{"compound": "Si0.75Ge0.25/Si0.875Ge0.125 on Ge(001)", "method": "ML-HSE06 + SOC", "remark": "this method failed a lab check", "conduction-band edge of the second layer above that of the first layer [eV]": -0.10}